# Machine-learning estimates for materials that may not exist

compound & symmetry & case & functional & remark & ionization energy [eV] \\
\hline
rhombohedral Ca$_2$O$_{16}$Zr$_7$ & R$\bar{3}$ & (01$\bar{1}$2) facet, from the bulk band edges & ML-HSE06 hybrid DFT & - & 7.46 \\
monoclinic Ba$_2$GeSe$_2$Te$_2$ & P2$_1$/m & (001) facet, from the bulk band edges & ML-r²SCAN+rVV10 & - & 3.73 \\
orthorhombic O$_8$P$_2$Tl$_2$V & P2$_1$2$_1$2$_1$ & (110) facet, from the bulk band edges & ML-HSE06 hybrid DFT & - & 7.00 \\
Ag16Cu8SbP7S32 & I-4 & (103) surface, from the bulk band edges & ML-r²SCAN+rVV10 & - & 5.46 \\
tetragonal K$_3$Mo$_7$Nd$_3$O$_{26}$ & I$\bar{4}$2d & (001) facet, from the bulk band edges & ML-HSE06 hybrid DFT & 4f levels left out & 5.33 \\
orthorhombic N$_3$OSr$_2$ & C222$_1$ & (011) facet, from the bulk band edges & ML-HSE06 hybrid DFT & - & 3.36 \\
orthorhombic C$_{22}$F$_{14}$ & Fmmm & (001) facet, from the bulk band edges & ML-r2SCAN meta-GGA & - & 6.24 \\
monoclinic Br$_4$H$_2$RhY & C2/m & (001) facet, from the bulk band edges & ML-r²SCAN+rVV10 & - & 6.42 \\
LuAgO4 & P2/c & (010) surface, from the bulk band edges & ML-r²SCAN+U & - & 7.17 \\
MgZn3O4 & Cm & (010) surface, from the bulk band edges & ML-HSE06 hybrid DFT & - & 6.78 \\
Y2Si2O7 & C2/m & (001) surface, from the bulk band edges & ML-HSE06 hybrid DFT & - & 8.13 \\
LiSSiN & Pnma & (100) surface, from the bulk band edges & ML-r2SCAN meta-GGA & - & 5.90 \\
orthorhombic BeN$_2$Si & Pna2$_1$ & (100) facet, from the bulk band edges & ML-HSE06 hybrid DFT & - & 7.49 \\
Ba2ScO3F & P4/nmm & (201) surface, from the bulk band edges & ML-r2SCAN meta-GGA & - & 3.96 \\
monoclinic Ag$_2$CoHgPSe$_5$Sn & Cm & (001) facet, from the bulk band edges & ML-r²SCAN+rVV10 & - & 5.05 \\
rhombohedral LiLuSe$_2$ & R$\bar{3}$m & (01$\bar{1}$5) facet, from the bulk band edges & ML-r2SCAN meta-GGA & - & 5.31 \\
trigonal Ir$_2$O$_6$Sr & P$\bar{3}$1m & (10$\bar{1}$0) facet, from the bulk band edges & ML-HSE06 hybrid DFT & - & 5.76 \\
monoclinic CrS$_4$Sr & P2$_1$/c & (001) facet, from the bulk band edges & ML-HSE06 hybrid DFT & - & 6.06 \\
Ag2HfS3 & C2/m & (20-1) surface, from the bulk band edges & ML-HSE06 hybrid DFT & - & 6.19 \\
MnSCr3·3H2O & P21/c & (001) surface, from the bulk band edges & ML-r²SCAN+U+rVV10 & - & 4.31 \\
orthorhombic Er$_2$PbSe$_4$ & Pnma & (100) facet, from the bulk band edges & ML-HSE06 hybrid DFT & 4f levels left out & 5.53 \\
monoclinic Ge$_3$S$_2$Se & P2$_1$/m & (001) facet, from the bulk band edges & ML-HSE06 hybrid DFT & - & 4.91 \\
trirutile NiO$_6$Ta$_2$ & - & (210) facet, from the bulk band edges & ML-HSE06 hybrid DFT & - & 8.32 \\
monoclinic NaH$_2$SbO$_4$·H$_2$O & P2$_1$/m & (100) facet, from the bulk band edges & ML-r²SCAN+rVV10 & - & 6.54 \\